Estimated by a model fitted to DFT

Q: What does surrogate r²SCAN+rVV10 give for the tetragonal Cu2ZnSiTe4(001)/monoclinic BiSe2(100) interface?
A: The work of separation W_sep is 0.6 J/m².